K2Mn2VGaO8 (Pnma) / ML-r²SCAN+U / shear modulus: 36.3 GPa